Every entry in this file is a machine-learned estimate of what the listed functional would return, not a calculated or measured result. Some random noise has been added.

With exchange and correlation described by estimated r2SCAN, the interfacial segregation energy for Ru at an interstitial site at the interface of LaRh2 on SiGe(001) (remark: an idealized interface) is -2.36 eV.
Applied to Se at a site normally held by Ge in the interfacial region of Na/Ge(110) (remark: an idealized interface), estimated r2SCAN gives the interface segregation energy (lowest-energy interface site minus semiconductor bulk site) as about -4.3 eV.
If estimated r2SCAN is used for an interstitial Ni atom at the interface between Nb and Ge(111) (remark: an idealized interface), the resulting interfacial segregation energy is -2.17 eV.
In the case of Se on a host lattice site at the ScAs (rock salt)/Si(001) interface (remark: an idealized interface), the segregation energy (negative when the best interface site is more stable than a site inside the semiconductor) from estimated r2SCAN is -1.9 eV.
Evaluating the interface segregation energy for the Au interstitial where CaPb3 (relaxed from COD 5910096) meets Si(001) (remark: an idealized interface) with estimated r2SCAN gives -3.59 eV.
For the TiIr/Si(001) heterointerface hosting an interstitial Ru atom (remark: an idealized interface), estimated r2SCAN gives the interface segregation energy (lowest-energy interface site minus semiconductor bulk site) as -2.1 eV.
For reference, the estimated r2SCAN segregation energy (minimum dopant energy over interface sites minus its energy within the semiconductor) for an interstitial Mo atom placed at the Na-on-SiGe(110) interface (remark: an idealized interface) is -1.5 eV.
The segregation energy (energy change on moving the dopant from inside the semiconductor to its most stable interface site) that estimated r2SCAN assigns to substitutional Al on the Si site located at the SiGe(001)/WSi2 boundary (remark: an idealized interface) is -1.0 eV.
The estimated r2SCAN data give the segregation energy (minimum dopant energy over interface sites minus its energy within the semiconductor) for the Ti_i defect at the interface between La5Si3 and Si(001) (remark: an idealized interface) as -1.0 eV.
Result for Bi on a host lattice site in the interfacial region of Ta5Si3 (relaxed from COD 1528331)/Si(111) (remark: an idealized interface), estimated r2SCAN level, segregation energy (best interface site versus semiconductor bulk, negative values favour pile-up): -0.68 eV.
Q: What is the estimated r2SCAN dopant segregation energy (best interface site relative to the semiconductor interior, negative if the interface is preferred) for an interstitial Nb atom at the plane of contact between Yb and Si(110) (remark: an idealized interface)? A: -1.43 eV.
The entry for the ScCu/Si(001) interface with an interstitial Hf atom (remark: an idealized interface) records the estimated r2SCAN bulk-to-interface transfer energy (dopant energy at the best interface site minus that in the semiconductor) as -2.8 eV.
The predicted segregation energy (negative when the best interface site is more stable than a site inside the semiconductor) for an extra Ta atom between lattice sites at the plane of contact between Y and Si(111) (remark: an idealized interface), using estimated r2SCAN, is -1.4 eV.
System: B substituting for Si at the interface of Si(111) with an overlayer of MoNi4 (relaxed from COD 1523776) (remark: an idealized interface); functional: estimated r2SCAN; dopant segregation energy: -0.8 eV.
